# Approximate values from a learned model

When tetragonal BiOCl(001)/CaAl$_{2}$O$_{4}$(110) [Fd$\bar{3}$m] is calculated with ML-r²SCAN+rVV10 with HSE06 band edges, the VBM of BiOCl relative to CaAl$_{2}$O$_{4}$ is -1.4 eV.
We ran ML-r²SCAN+rVV10 with HSE06 band edges on trigonal ZrS$_{2}$(0001)/rock-salt MgO(100) and found that its VBM of ZrS$_{2}$ relative to MgO is -0.1 eV.
We ran ML-r²SCAN+rVV10 with HSE06 band edges on Fm-3m NaBr(110) on Pm-3m BaZrO3(100) and found that its VBM of NaBr relative to BaZrO$_{3}$ is 0.4 eV.
We ran ML-r²SCAN+rVV10 with HSE06 band edges on TiO$_{2}$(100) [P4$_{2}$/mnm]/cubic PrN(100) (remark: 4f levels left out) and found that its VBM of TiO$_{2}$ relative to PrN is -2.8 eV.
We ran ML-r²SCAN+rVV10 with HSE06 band edges on trigonal CaI$_{2}$(0001)/orthorhombic InGaN$_{2}$(100) [wurtzite (11-20)], coincidence cell 2 and found that its VBM of CaI$_{2}$ relative to InGaN$_{2}$ is -1.6 eV.
We ran ML-r²SCAN+rVV10 with HSE06 band edges on F-43m AlP(110) on Pnma GeS(001) and found that its VBM of AlP relative to GeS is -0.6 eV.
We ran ML-r²SCAN+rVV10 with HSE06 band edges on cubic Rb$_{2}$O(100)/pyrochlore La$_{2}$Zr$_{2}$O$_{7}$(110) and found that its VBM of Rb$_{2}$O relative to La$_{2}$Zr$_{2}$O$_{7}$ is 2.6 eV.
When cubic NaBr(110)/cubic Ba$_{2}$MgWO$_{6}$(110), coincidence cell 2 is calculated with ML-r²SCAN+rVV10 with HSE06 band edges, the VBM of NaBr relative to Ba$_{2}$MgWO$_{6}$ is -0.1 eV.
When Fm-3m BaTe(100) on Fm-3m BaF2(111) is calculated with ML-r²SCAN+rVV10 with HSE06 band edges, the VBM of BaTe relative to BaF$_{2}$ is 5.1 eV.
When I41/amd HfSiO4(110) on Fm-3m CaF2(111) is calculated with ML-r²SCAN+rVV10 with HSE06 band edges, the VBM of HfSiO$_{4}$ relative to CaF$_{2}$ is 1.6 eV.
We ran ML-r²SCAN+rVV10 with HSE06 band edges on cubic ZnSe(111)A/rhombohedral AgScO$_{2}$(01$\bar{1}$2) and found that its VBM of ZnSe relative to AgScO$_{2}$ is 1.2 eV.
We ran ML-r²SCAN+rVV10 with HSE06 band edges on F-43m AlP(111)A on P-3m1 CaCd2P2(0001) and found that its VBM of AlP relative to CaCd$_{2}$P$_{2}$ is -0.6 eV.
When P-3m1 MgAl2C2(10-11) on I4/mcm RbN3(001) is calculated with ML-r²SCAN+rVV10 with HSE06 band edges, the VBM of MgAl$_{2}$C$_{2}$ relative to RbN$_{3}$ is 3.3 eV.
When orthorhombic Bi$_{2}$SiO$_{5}$(110)/cubic GaAs(110), coincidence cell 2 is calculated with ML-r²SCAN+rVV10 with HSE06 band edges, the VBM of Bi$_{2}$SiO$_{5}$ relative to GaAs is -2.6 eV.
We ran ML-r²SCAN+rVV10 with HSE06 band edges on cuprite Cu$_{2}$O(111)/rhombohedral KDyS$_{2}$(0001) (remark: 4f levels left out) and found that its VBM of Cu$_{2}$O relative to KDyS$_{2}$ is -1.0 eV.
We ran ML-r²SCAN+rVV10 with HSE06 band edges on R-3m CuGaO2(01-12) on Fm-3m CaO(100) and found that its VBM of CuGaO$_{2}$ relative to CaO is 1.2 eV.
When sodalite-type Ca$_{4}$Al$_{6}$O$_{13}$(100)/rhombohedral MgAl$_{2}$Se$_{4}$(0001) is calculated with ML-r²SCAN+rVV10 with HSE06 band edges, the VBM of Ca$_{4}$Al$_{6}$O$_{13}$ relative to MgAl$_{2}$Se$_{4}$ is -1.2 eV.
We ran ML-r²SCAN+rVV10 with HSE06 band edges on zircon-type TaBO$_{4}$(110)/cubic Ge(110) and found that its VBM of TaBO$_{4}$ relative to Ge is -4.2 eV.
When orthorhombic In$_{4}$Se$_{3}$(010)/tetragonal ZrO$_{2}$(001) is calculated with ML-r²SCAN+rVV10 with HSE06 band edges, the VBM of In$_{4}$Se$_{3}$ relative to ZrO$_{2}$ is 3.9 eV.
When hexagonal InN(10$\bar{1}$0)/cubic GaAs(110) is calculated with ML-r²SCAN+rVV10 with HSE06 band edges, the VBM of InN relative to GaAs is -0.9 eV.
When trigonal BaMg$_{2}$Bi$_{2}$(0001)/cubic TiNiSn(100) is calculated with ML-r²SCAN+rVV10 with HSE06 band edges, the VBM of BaMg$_{2}$Bi$_{2}$ relative to TiNiSn is 0.3 eV.
We ran ML-r²SCAN+rVV10 with HSE06 band edges on I-42d ZnSiAs2(100) on Fm-3m ScN(100) and found that its VBM of ZnSiAs$_{2}$ relative to ScN is 0.3 eV.
When tetragonal InGaP$_{2}$(100) [zincblende (110)]/tetragonal CdZnTe$_{2}$(100) [zincblende (110)] is calculated with ML-r²SCAN+rVV10 with HSE06 band edges, the VBM of InGaP$_{2}$ relative to CdZnTe$_{2}$ is -0.1 eV.
When cubic NaF(100)/orthorhombic LaGaO$_{3}$(100) is calculated with ML-r²SCAN+rVV10 with HSE06 band edges, the VBM of NaF relative to LaGaO$_{3}$ is -2.4 eV.
We ran ML-r²SCAN+rVV10 with HSE06 band edges on Fm-3m CdF2(110) on I-4 ZnAl2S4(100) and found that its VBM of CdF$_{2}$ relative to ZnAl$_{2}$S$_{4}$ is -1.0 eV.
We ran ML-r²SCAN+rVV10 with HSE06 band edges on tetragonal SrHBr(001)/monoclinic Nb$_{2}$O$_{5}$(111) and found that its VBM of SrHBr relative to Nb$_{2}$O$_{5}$ is 1.4 eV.
When trigonal CaMg$_{2}$N$_{2}$(0001)/tetragonal AgAlS$_{2}$(101) is calculated with ML-r²SCAN+rVV10 with HSE06 band edges, the VBM of CaMg$_{2}$N$_{2}$ relative to AgAlS$_{2}$ is 1.0 eV.
When hexagonal GaS(0001)/orthorhombic BaCu$_{2}$Se$_{2}$(101) is calculated with ML-r²SCAN+rVV10 with HSE06 band edges, the VBM of GaS relative to BaCu$_{2}$Se$_{2}$ is -1.5 eV.
We ran ML-r²SCAN+rVV10 with HSE06 band edges on tetragonal Hg$_{2}$GeSe$_{4}$(001)/cubic Ge(110), coincidence cell 2 and found that its VBM of Hg$_{2}$GeSe$_{4}$ relative to Ge is -1.1 eV.
When trigonal CaCd$_{2}$As$_{2}$(0001)/sillenite Bi$_{12}$GeO$_{20}$(100) is calculated with ML-r²SCAN+rVV10 with HSE06 band edges, the VBM of CaCd$_{2}$As$_{2}$ relative to Bi$_{12}$GeO$_{20}$ is 2.4 eV.
When trigonal Nd$_{2}$O$_{2}$Se(0001)/rhombohedral BaSiF$_{6}$(11$\bar{2}$0) is calculated with ML-r²SCAN+rVV10 with HSE06 band edges (remark: 4f levels left out), the VBM of Nd$_{2}$O$_{2}$Se relative to BaSiF$_{6}$ is 5.4 eV.
We ran ML-r²SCAN+rVV10 with HSE06 band edges on cubic AlAs(110)/orthorhombic MgB$_{4}$(001) and found that its VBM of AlAs relative to MgB$_{4}$ is -1.3 eV.